compound	space group	functional	result
monolayer ZrS2 on ZrSiSe	-	ML-r2SCAN+rVV10	unrelaxed work of adhesion 0.3 J/m2
triclinic Y23FeZnSi7	P1	ML-r²SCAN	estimated E_g 0.0 eV